Surrogate-model predictions

{"compound": "YF3", "space_group": "Pnma", "system": "interstitial Ga carrying total charge +1, orthorhombic", "method": "estimated r2SCAN", "hopping barrier for long-range diffusion [eV]": 0.94}
{"compound": "α-Ge", "system": "O_Ge-Si_Ge complex", "method": "ML-estimated HSE06", "binding energy for all-neutral constituents [eV]": 0.48}
{"compound": "HfO2", "system": "W_int with charge +6, monoclinic", "method": "surrogate r2SCAN", "migration barrier [eV]": 2.44}
{"compound": "diamond cubic Si", "system": "pair made of a substitutional C dopant and an interstitial vanadium atom", "method": "ML-estimated HSE06", "Eb (EF at midgap, positive = bound) [eV]": 0.08}